## Sn(100)/NbN(110)
ML-r²SCAN+rVV10 results
remark: this method failed a lab check
work of adhesion (at most twice the metal's surface energy): 1.2 J/m²

## Be(0001)/Ti-terminated Ti2GaC(0001)
ML-r²SCAN+rVV10 results
remark: this method failed a lab check
work of adhesion (at most twice the metal's surface energy): 4.0 J/m²

## Os(0001)/CaTiO3(100)
ML-r²SCAN+rVV10 results
remark: this method failed a lab check
work of adhesion (at most twice the metal's surface energy): 1.4 J/m²

## Sb(0001)/SnO(001)
ML-r²SCAN+rVV10 results
remark: this method failed a lab check
work of adhesion (at most twice the metal's surface energy): 0.31 J/m²

## Tl(0001)/baddeleyite-type HfO2(001)
ML-r²SCAN+rVV10 results
remark: this method failed a lab check
work of adhesion (at most twice the metal's surface energy): 0.6 J/m²

## Al(111) on MoB2(01−12) (rhombohedral MoB2 structure)
ML-r²SCAN+rVV10 results
remark: this method failed a lab check
work of adhesion (at most twice the metal's surface energy): 2.0 J/m²

## TiN(001)/Sc-terminated ScB2(11−21)
ML-r²SCAN+rVV10 results
remark: this method failed a lab check
work of adhesion (at most twice the metal's surface energy): 1.5 J/m²

## Y(0001)/BaF2(111)
ML-r²SCAN+rVV10 results
remark: this method failed a lab check
work of adhesion (at most twice the metal's surface energy): 0.7 J/m²

## Ca(001)/Ta2Si(112)
ML-r²SCAN+rVV10 results
remark: this method failed a lab check
work of adhesion (at most twice the metal's surface energy): 1.1 J/m²

## Ni(001)/Si2N2O(110)
ML-r²SCAN+rVV10 results
remark: this method failed a lab check
work of adhesion (at most twice the metal's surface energy): 2.4 J/m²

## Re(0001)/SrO-terminated SrTiO3(001)
ML-r²SCAN+rVV10 results
remark: this method failed a lab check
work of adhesion (at most twice the metal's surface energy): 1.0 J/m²

## Ag(111)/B-terminated MgB2(10−14)
ML-r²SCAN+rVV10 results
remark: this method failed a lab check
work of adhesion (at most twice the metal's surface energy): 1.7 J/m²

## Ga(010) on W2B(101) (CuAl2 structure)
ML-r²SCAN+rVV10 results
remark: this method failed a lab check
work of adhesion (at most twice the metal's surface energy): 2.7 J/m²

## AgMg(110) on BaSO4(100) (baryte structure)
ML-r²SCAN+rVV10 results
remark: this method failed a lab check
work of adhesion (at most twice the metal's surface energy): 0.5 J/m²

## Y(0001)/TiAl-terminated Ti3AlN(001)
ML-r²SCAN+rVV10 results
remark: this method failed a lab check
work of adhesion (at most twice the metal's surface energy): 2.4 J/m²

## Tl(0001)/Pd2Si(10−11)
ML-r²SCAN+rVV10 results
remark: this method failed a lab check
work of adhesion (at most twice the metal's surface energy): 0.9 J/m²

## Co(0001)/Sn-terminated Zr2SnC(0001)
ML-r²SCAN+rVV10 results
remark: this method failed a lab check
work of adhesion (at most twice the metal's surface energy): 3.1 J/m²

## Be(0001)/LiF(001)
ML-r²SCAN+rVV10 results
remark: this method failed a lab check
work of adhesion (at most twice the metal's surface energy): 0.25 J/m²

## Cu(111)/K-terminated KMgF3(001)
ML-r²SCAN+rVV10 results
remark: this method failed a lab check
work of adhesion (at most twice the metal's surface energy): 0.32 J/m²

## Tl(0001)/HfSiO4(100)
ML-r²SCAN+rVV10 results
remark: this method failed a lab check
work of adhesion (at most twice the metal's surface energy): 0.48 J/m²

## Ir(111)/PbWO4(101)
ML-r²SCAN+rVV10 results
remark: this method failed a lab check
work of adhesion (at most twice the metal's surface energy): 0.8 J/m²

## Ga(010) on Al2SiO5(101) (andalusite structure)
ML-r²SCAN+rVV10 results
remark: this method failed a lab check
work of adhesion (at most twice the metal's surface energy): 0.7 J/m²

## In(101) on Sn-ended CaSnO3(010) (orthorhombic perovskite structure)
ML-r²SCAN+rVV10 results
remark: this method failed a lab check
work of adhesion (at most twice the metal's surface energy): 1.0 J/m²

## Ir(111)/Mg-terminated KMgF3(001)
ML-r²SCAN+rVV10 results
remark: this method failed a lab check
work of adhesion (at most twice the metal's surface energy): 0.5 J/m²